Machine-learning estimates, not calculations

hexagonal Sc₅Si₃(10-10)/FeSi-type PdGa(110) by ML-r2SCAN+rVV10 => work of separation 3.09 J/m²
P63/mmc Hf(0001) on Pm-3m Cu3Au(100) by ML-r2SCAN+rVV10 => work of separation 4.19 J/m²
monoclinic HfO₂(111)/tetragonal BiOI(001) by ML-r2SCAN+rVV10 => work of separation 0.26 J/m²
TiAl3-type NbGa₃(101)/WC-type ZrTe(11-20) by ML-r2SCAN+rVV10 => work of separation 2.08 J/m²
P43212 ZnP2(001) on Fm-3m KH(100) by ML-r2SCAN+rVV10 => work of separation 0.59 J/m²
tetragonal Ti₅Si₄(001)/cubic K₂SnCl₆(100) by ML-r2SCAN+rVV10 (remark: this method failed a lab check: work of separation) => work of separation 1.24 J/m²
hexagonal LiPd(10-11)/trigonal Ti₂O(0001) by ML-r2SCAN+rVV10 => work of separation 3.61 J/m²
tetragonal TiAl₃(101)/cubic SrTiO₃(100) by ML-r2SCAN+rVV10 (remark: this method failed a lab check: work of separation) => work of separation 1.95 J/m²
tetragonal Ta₅Ge₃(110)/H-phase Ti₂AlN(0001) by ML-r2SCAN+rVV10 => work of separation 4.96 J/m²
cubic YPt₃(100)/orthorhombic LaAsTe(001) by ML-r2SCAN+rVV10 (remark: this method failed a lab check: work of separation) => work of separation 2.48 J/m²
anti-ThCr2Si2-type Gd₂BiO₂(001)/cubic CaSe(100) by ML-r2SCAN+rVV10 (remark: this method failed a lab check: work of separation) => work of separation 0.76 J/m²
cubic ScPd₃(111)/face-centered cubic Pt(110) by ML-r2SCAN+rVV10 => work of separation 3.81 J/m²
tetragonal HfSiS(001)/cubic YPd₃(111) by ML-r2SCAN+rVV10 => work of separation 1.39 J/m²
cubic Co₂MnSi(110)/cubic BaO(100) by ML-r2SCAN+rVV10 (remark: this method failed a lab check: work of separation) => work of separation 0.8 J/m²
monoclinic Nb₂Se(100)/face-centered cubic Pd(100) by ML-r2SCAN+rVV10 => work of separation 3.21 J/m²
hexagonal La₁₀Si₈O₃(10-10)/monoclinic Nb₂O₅(100) by ML-r2SCAN+rVV10 (remark: this method failed a lab check: work of separation) => work of separation 1.8 J/m²
R-3m Bi(01-12) on Pm-3m Ca3PN(110) by ML-r2SCAN+rVV10 (remark: this method failed a lab check: work of separation) => work of separation 0.7 J/m²
P-3m1 ZrSe2(0001) on R-3m Ba2NF(0001) by ML-r2SCAN+rVV10 => work of separation 0.65 J/m²
orthorhombic ScGe(111)/rhombohedral SrCN₂(01-12) by ML-r2SCAN+rVV10 (remark: this method failed a lab check: work of separation) => work of separation 0.76 J/m²
cubic ScAl₃(100)/tetragonal TaAs(001) by ML-r2SCAN+rVV10 => work of separation 3.75 J/m²
body-centered cubic Ta(110)/hexagonal Mg(0001) by ML-r2SCAN+rVV10 => work of separation 2.78 J/m²
Fm-3m TiN(100) on P4/nmm PrOCl(001) by ML-r2SCAN+rVV10 (remark: this method failed a lab check: work of separation) => work of separation 0.51 J/m²
bct In(110)/MAX-phase Ti₂GaN(0001) by ML-r2SCAN+rVV10 => work of separation 3 J/m²
tetragonal Ba₃In₂O₆(001)/orthorhombic InBr(010) by ML-r2SCAN+rVV10 => work of separation 0.45 J/m²